- Ag(111)/rutile-type GeO2(110): ML-r2SCAN+rVV10 with HSE06 band edges ΦBn 0.35 eV